I4/mmm MoSi2(110) on Pm-3m PrHg(111)
functional: ML-r2SCAN+rVV10
remark: this method failed a lab check
work of separation (WoS): 2.4 J/m²

Hf₆MnCu₂ (P-62m)
functional: ML-r²SCAN
formation enthalpy: 0.0 eV/atom